crystal	space group	theory	ρ0 × λ [×10⁻¹⁶ Ω m²]
monoclinic Hf2PtCu	P2_1/m, monoclinic	ML-r²SCAN	19.1